Estimated by a model fitted to DFT

[surrogate r2SCAN+rVV10] P63/mmc Ru(0001) on R-3m Pt2Te3(0001): interfacial work of separation = 1.97 J/m2
[surrogate r2SCAN+rVV10] Ba3SnO(111)/Al(111) interface: interfacial work of separation = 1.49 J/m2
[surrogate r2SCAN+rVV10] Sm2O2S(0001)/TlSbTe2(0001) interface: interfacial work of separation = 0.24 J/m2
[surrogate r2SCAN+rVV10] Cmcm ScSi(001) on Im-3m Nb(110): interfacial work of separation = 3 J/m2
[surrogate r2SCAN+rVV10] BaI2(101)/SrO2(001) interface: interfacial work of separation = 0.34 J/m2
[surrogate r2SCAN+rVV10] Co2MnSi(111)/NbRu(110) interface: interfacial work of separation = 4.73 J/m2
[surrogate r2SCAN+rVV10] CuAu3(100)/YSe(100) interface: interfacial work of separation = 2.14 J/m2
[surrogate r2SCAN+rVV10] Sc3InN(110)/KNdS2(10-14) interface (remark: this method failed a lab check: work of separation): interfacial work of separation = 1.1 J/m2
[surrogate r2SCAN+rVV10] Cu(100)/LaAsTe(001) interface (remark: this method failed a lab check: work of separation): interfacial work of separation = 1.49 J/m2
[surrogate r2SCAN+rVV10] Fm-3m LaTe(100) on P4/nmm ZrS(001): interfacial work of separation = 0.77 J/m2
[surrogate r2SCAN+rVV10] ScB2(10-11)/ScPtSb(110) interface (remark: this method failed a lab check: work of separation): interfacial work of separation = 2.25 J/m2
[surrogate r2SCAN+rVV10] Mo3Al2C(110)/Ag2O(110) interface (remark: this method failed a lab check: work of separation): interfacial work of separation = 3.97 J/m2
[surrogate r2SCAN+rVV10] OsO2(110)/Li(110) interface (remark: this method has passed no lab check, and failed one on pairs that react): interfacial work of separation = 2.75 J/m2
[surrogate r2SCAN+rVV10] NdB6(111)/WN(0001) interface: interfacial work of separation = 4.76 J/m2
[surrogate r2SCAN+rVV10] Ni2In3(10-10)/SrF2(110) interface (remark: this method failed a lab check: work of separation): interfacial work of separation = 0.43 J/m2
[surrogate r2SCAN+rVV10] InGaSb2(001) [zincblende (100)]/cubic PbTiO3(100) interface: interfacial work of separation = 0.78 J/m2
[surrogate r2SCAN+rVV10] YPt2(111)/MoP(10-10) interface: interfacial work of separation = 3.03 J/m2
[surrogate r2SCAN+rVV10] Pt2Si(100)/Ru(10-10) interface: interfacial work of separation = 4.2 J/m2
[surrogate r2SCAN+rVV10] P63/mmc Zn(0001) on P63/mmc LiO(10-12) (remark: this method failed a lab check: work of separation): interfacial work of separation = 1.36 J/m2
[surrogate r2SCAN+rVV10] Sm(0001)/Ti8C5(01-12) interface: interfacial work of separation = 2.57 J/m2
[surrogate r2SCAN+rVV10] TaN(10-10) [P-62m]/monoclinic HfZrO4(102) [ferroelectric hafnia (210)] interface (remark: this method failed a lab check: work of separation): interfacial work of separation = 3.04 J/m2
[surrogate r2SCAN+rVV10] NdS(100)/Ru2Si(001) interface: interfacial work of separation = 2.41 J/m2
[surrogate r2SCAN+rVV10] Cmcm YSi(111) on F-43m CdTe(110) (remark: this method failed a lab check: work of separation): interfacial work of separation = 0.93 J/m2
[surrogate r2SCAN+rVV10] ThO2(110)/La(111) interface (remark: this method failed a lab check: a work of adhesion's change between two substrates): interfacial work of separation = 1.46 J/m2